According to ML-r²SCAN+rVV10, amorphous Ge51Zn29Al20 oxide (remark: a learned potential made the glass) has a density of 4.4 g/cm³. According to an ML model of a dielectric-dependent hybrid with spin–orbit coupling, the SrZrO3/PbTiO3 heterojunction on a (001) LaGa0.75Sc0.25O3 substrate (remark: this method failed a lab check) has a hole barrier from the first layer into the second of -1.6 eV. According to an ML model of a dielectric-dependent hybrid with spin–orbit coupling, the PbTiO3/KNb0.5Sb0.5O3 heterojunction on a (001) KSbO3 substrate (remark: this method failed a lab check) has an electron barrier from the first layer into the second of 0.7 eV. At the ML-r²SCAN level, P3ScTi (Cmcm, no. 63) shows a shear modulus of 75 GPa. According to ML-r²SCAN, Ba6Mg2CdGa2Pd (I4mm) has an estimated band gap of 0.0 eV. At the ML-HSE06 with spin–orbit coupling level, the In0.625Al0.375P0.375Sb0.625/In0.375Al0.5Ga0.125Sb heterojunction on a (110) GaAs substrate (remark: this method failed a lab check) shows an electron barrier from the first layer into the second of 0.0 eV. According to ML-r²SCAN, S4Sc2Sn (Pnma, no. 62) has an estimated band gap of 1.4 eV. At the ML-r²SCAN level, a (10-14)-oriented Al3Ho surface (R-3m, no. 166) shows a work function of 3.9 eV.